* BaFe4Al8 (I4/mmm): ML-r²SCAN Poisson's ratio 0.200
* Ga$_6$IrSb$_2$ (P$\bar{6}$2m): ML-r²SCAN Poisson's ratio 0.386
* Sr$_2$Sn$_3$O$_8$ (P6$_3$mc): ML-r²SCAN Poisson's ratio 0.372
* Y$_3$InGa$_2$ (P4/mmm): ML-r²SCAN Poisson's ratio 0.302
* La$_5$In$_2$Ga$_5$Ag$_2$ (P1): ML-r²SCAN Poisson's ratio 0.265
* Sc$_4$CoRh$_3$ (Pmmm): ML-r²SCAN Poisson's ratio 0.292
* NaAlW$_2$O$_8$ (sodium aluminum tungstate) (C2/c): ML-r²SCAN Poisson's ratio 0.262
* Nb$_2$V$_3$Ta (R$\bar{3}$m): ML-r²SCAN Poisson's ratio 0.376